{"formula": "Ca3AlV3Ni", "sg": "Cmce", "xc": "ML-r2SCAN", "CIE L*": 77.7}
{"formula": "Zr2Nb2Cr3C5", "sg": "R3m", "xc": "ML-r2SCAN", "CIE L*": 76.2}